Surrogate-model predictions

ML-predicted r²SCAN+rVV10 gives ScRh3 (100)/Ni3N (0001) a work of separation of 4.4 J/m². ML-predicted r²SCAN+rVV10 gives RhSi (100)/TeO2 (101) (remark: this method failed a lab check: work of separation) a work of separation of 1.2 J/m².